Estimates, from a fitted model

Columns: ML-estimated nanoindentation hardness [GPa]; ML-estimated characteristic Debye temperature [kelvin]
RbLuCuS3, 2.17 232
Mo0.072Ti0.168V0.17Zr0.17Mn0.17Au0.17Ni0.08, 7.3 322
MnAlAg₂, 2.08 252
HfZrTiNbVC5, 27.9 645
Rb₅Se₃ (I4/mcm), 0.55 146
Pt₃.₈Rh₂.₂, 0.86 325
Au₀.₉₂Ga₀.₀₈, 1.82 145
Si₀.₆₁₃Ge₁.₉₂₈Sb₁.₇₂₉Te₄.₆₄As₀.₀₉₁, 1.11 193